Estimates, from a fitted model

Columns: ML-estimated highest Raman-active frequency [cm-1]; ML-estimated T_m [K]; ML-estimated volume modulus [GPa]; ML-estimated Debye temperature [K]
Rb3K2Pr2Br3F26 = 603, 600, 20.1, 200
Dy6WO12 = 787, 2357, 158, 400
Hg2Sb2O7 = 778, 1294, 159, 350
KLiMoO4 = 925, 1036, 27.0, 290
Ce4Si3Se12 = 422, 1509, 51, 220
Er2Hg3S6 = 345, 1313, 52, 180
Ba3NiPbO6 = 586, 1636, 97, 280
Ce0.85Nd0.15O2 = 534, 2701, 195, 440
NaN = 1283, 727, 31.9, 390
In4TeO8 = 749, 1661, 135, 360
Na3FeB2O6 = 1259, 1157, 70, 460
NaVSeF4 = 662, 694, 23.5, 260
NaSeZrN = 503, 1694, 77, 370
Y(GeAu)2 = 242, 1272, 105, 210
KSb3 = 193, 693, 15.8, 160
YAsS4 = 446, 1154, 43.6, 270
Gd3SO6Cl3 = 1004, 1493, 81, 300
Cr3B2 = 753, 2201, 270, 820
Mg2FeF6 = 551, 1365, 99, 560
CaMoAs = 296, 1766, 77, 280
ClAg(CN)2 = 2040, 409, 15.5, 170
TaVIn2Ag2S9 = 428, 1139, 46.3, 210
Zr0.85Hf0.15 = 163, 1925, 94, 260
TbRu2Al2 = 384, 1816, 127, 310